## a-Ga₀.₄₂Te₀.₁S₀.₄₈
ML-r2SCAN+D3 results
remark: a learned potential made the glass
formation energy per atom: -0.6 eV per atom